Surrogate-model predictions

Within ML-r2SCAN, the +2 state of Cr atom at an interstitial site in diamond is found to have a migration enthalpy of 2.58 eV. Te on O's site next to interstitial Be in polar orthorhombic HfO2 was studied in ML-estimated HSE06, where its binding energy (positive if they attract) (Fermi level at mid-gap) equals 0.42 eV.